Estimated by a model fitted to DFT

Formula  System  Functional  Reaction energy gain for C_Si(0) + P_O(0) → C_Si–P_O(0) [eV]
α-quartz SiO2  C on Si's site next to P on O's site  ML-estimated HSE06  2.15